Estimates, from a fitted model

# ML-estimated bandgap [eV]; ML-estimated volume per atom [Å³]; ML-estimated bulk modulus B [GPa]
Tm2HfS5 1.4 19.9 90
orthorhombic AlNiB14 [No. 74] 1.6 7.6 200
Ba2CoP4Se9 1.5 26 28
Cd1.1Ga1.8Ge0.06C0.04O4 3.8 12.3 150
Cd0.05Zn0.95S 3.5 20 76
Cs1.8Li0.2O 2.0 31 19
Sn0.83V0.093Sb0.062S2 1.8 24 28
Ge0.96Pb0.04SSe 2.5 26 20